# ML estimates for materials that may not exist

V12Ga5Sn2Ir2 (space group P4/nmm), (001) surface; ML-DFT-r2SCAN; WF 4.58 eV
CaLaMgSn (111) (space group F4̄3m); ML-DFT-r2SCAN; WF 2.87 eV
ZrNiAs₂ (100) (space group P4/nmm); ML-DFT-r2SCAN; WF 4.44 eV
V3Si (space group Pm-3n), (310) surface; ML-DFT-r2SCAN; WF 4.11 eV
SSnGa (space group P4/nmm), (001) surface; ML-r²SCAN+rVV10; WF 4.31 eV
Hf₃Co₈In (112̄0) (space group P3m1); ML-DFT-r2SCAN; WF 4.17 eV
Sn2PdAg6 (space group P-3m1), (10-12) surface; ML-DFT-r2SCAN; WF 4.40 eV
ReZnB₂Sb₄ (103) (space group I4̄2m); ML-r²SCAN+rVV10; WF 4.63 eV
Sc₄SbS₂ (001) (space group Cmcm); ML-DFT-r2SCAN; WF 3.32 eV
Er₂Ta₃Pd₁₅ (113) (space group P4/mmm); ML-DFT-r2SCAN; WF 4.51 eV
ErPdW (101̄0) (space group P6̄2m); ML-DFT-r2SCAN; WF 3.36 eV
RhAl₈ (102) (space group I4/mmm); ML-DFT-r2SCAN; WF 4.22 eV
V5Ga2Zn (space group Fmmm), (001) surface; ML-DFT-r2SCAN; WF 4.41 eV
RaSrScGaSnO₃ (001) (space group Cm); ML-DFT-r2SCAN; WF 1.73 eV
W₃Ge₄ (110) (space group I4/mmm); ML-DFT-r2SCAN; WF 4.42 eV
TiSn (100) (space group P2₁3); ML-DFT-r2SCAN; WF 4.10 eV
Sr₅GaGe₂ (112) (space group I4/mcm); ML-DFT-r2SCAN; WF 2.26 eV
Co₇Ge₂ (0001) (space group P3̄m1); ML-DFT-r2SCAN; WF 4.69 eV
Nb₂CuGe₂ (100) (space group C2/m); ML-DFT-r2SCAN; WF 4.51 eV
FeAu₈ (110) (space group I4/mmm); ML-DFT-r2SCAN; WF 5.05 eV
MnRh2Ag (space group I4/mmm), (114) surface; ML-DFT-r2SCAN; WF 4.53 eV
Bi₈Te₃ (112̄0) (space group R3̄m); ML-r²SCAN+rVV10; WF 4.22 eV
Al₂VAs₄ (112̄0) (space group R3̄m); ML-DFT-r2SCAN; WF 4.81 eV
LiLa2S3 (space group P-3m1), (10-11) surface; ML-DFT-r2SCAN; WF 2.74 eV
GdInO₂ (0001) (space group R3̄m); ML-r²SCAN+rVV10; WF 4.09 eV
CaMg₉Ag₃ (112̄) (space group C2/m); ML-DFT-r2SCAN; WF 3.67 eV
HfZrSi₂ (010) (space group Pmc2₁); ML-DFT-r2SCAN; WF 3.77 eV
Ba3MoOSe4 (space group C2/m), (001) surface; ML-DFT-r2SCAN; WF 3.31 eV
Sc₄As₂Pd₅Sn₄ (100) (space group P4̄2m); ML-DFT-r2SCAN; WF 4.18 eV
Li₂Zn₃GaSnPd₃ (112) (space group Ibam); ML-DFT-r2SCAN; WF 4.05 eV
SrAl₂Ga₉ (100) (space group Fm3̄m); ML-DFT-r2SCAN; WF 3.94 eV
Ba12P6N (space group R-3), (10-11) surface; ML-DFT-r2SCAN; WF 2.26 eV